Estimates for ideal, clean interfaces

[surrogate r²SCAN+rVV10] I-42d SiO2(001) on P4_32_12 ZnP2(001): work of separation = 1.83 J/m²
[surrogate r²SCAN+rVV10] Im-3m Nb(111) on Pnma Fe3C(010): work of separation = 4.65 J/m²
[surrogate r²SCAN+rVV10] Pmmn Cu3Al(001) on P63/mmc Ti2GaN(0001): work of separation = 4.27 J/m²
[surrogate r²SCAN+rVV10] Fm-3m ScAs(100) on P21/c La2Si2O7(011) (remark: this method failed a lab check: work of separation): work of separation = 0.88 J/m²
[surrogate r²SCAN+rVV10] Imm2 Cu2SnTe3(121) on P-6m2 WC(11-20): work of separation = 2.23 J/m²
[surrogate r²SCAN+rVV10] P63/mmc Be(10-10) on P63/mmc Ru2B3(10-12): work of separation = 4.15 J/m²
[surrogate r²SCAN+rVV10] I4_1/amd ZrSiO4(110) on P4_2/mnm NiF2(100): work of separation = 2.14 J/m²
[surrogate r²SCAN+rVV10] Pmmn Cu3Sn(100) on P-3m1 ZrTe2(0001): work of separation = 0.51 J/m²
[surrogate r²SCAN+rVV10] I4_1/amd Sn(110) on P6/mmm YCu5(10-10): work of separation = 2.31 J/m²
[surrogate r²SCAN+rVV10] Mg(0001) bonded to BaO(110) (remark: this method failed a lab check: a work of adhesion's change between two substrates): work of separation = 1.07 J/m²
[surrogate r²SCAN+rVV10] Pm-3m LaCd(110) on P6_3/mcm Zr5Si3(10-10): work of separation = 2.55 J/m²
[surrogate r²SCAN+rVV10] Fd-3m Mg2GeO4(110) on F-43m BP(110): work of separation = 2.09 J/m²
[surrogate r²SCAN+rVV10] Pm-3m TmTl(110) on I4/m Ti5Te4(110): work of separation = 1.22 J/m²
[surrogate r²SCAN+rVV10] CuAu(101) bonded to BaO(110) (remark: this method failed a lab check: a work of adhesion's change between two substrates): work of separation = 0.99 J/m²
[surrogate r²SCAN+rVV10] Pnma Ir2Si(001) on I4/mmm Ba4Sb2O(101) (remark: this method failed a lab check: work of separation): work of separation = 1.6 J/m²
[surrogate r²SCAN+rVV10] Pbcn Mo2C(010) on Pnma YFeO3(110) (remark: this method failed a lab check: work of separation): work of separation = 2.56 J/m²